Surrogate-model predictions

I4/mmm MoSi2(001) on I4/mmm In(101) was studied in surrogate r2SCAN+rVV10, where its work of separation equals 1.52 J/m^2.